These calculated values have been blurred a little, so none is exact

- Si (silicon), C_Si–Cᵢ: approximate hybrid DFT (HSE06) E_bind ((C_Si-Cᵢ)[−1] formed from C_Si[0] + Cᵢ[−1], positive means attraction) 1.47 eV
- h-boron nitride, N_B–O_N: approximate hybrid DFT (HSE06) ε(0/−1) − E_v 4.57 eV
- wurtzite AlN (P63mc), Si on Al's site next to Zr on Al's site: approximate hybrid DFT (HSE06) (remark: the host may rearrange around Si_Al–Zr_Al(-1)) E_bind ((Si_Al-Zr_Al)[−1] formed from Si_Al[+1] + Zr_Al[−1] + e⁻, positive means attraction) 1.37 eV
- ferroelectric orthorhombic hafnia, C_O–La_Hf: approximate hybrid DFT (HSE06) E_c − ε(0/−1) 2.8 eV
- baddeleyite (zirconium dioxide), F_O–La_Zr: approximate hybrid DFT (HSE06) E_bind (E_F at the CBM, positive means attraction) 0.53 eV
- HfSiO4 (I41/amd), F on O's site next to F on O's site: approximate hybrid DFT (HSE06) (remark: the host may rearrange around F_O–F_O(-2); the host may rearrange around F_O(-1)) E_bind ((F_O-F_O)[−2] formed from F_O[−1] + F_O[−1], positive means attraction) -0.75 eV
- 4H-silicon carbide (P6₃mc, hexagonal), Ti_Si–Cᵢ: approximate hybrid DFT (HSE06) E_bind ((Ti_Si-Cᵢ)[+2] formed from Ti_Si[0] + Cᵢ[+2], positive means attraction) 0.32 eV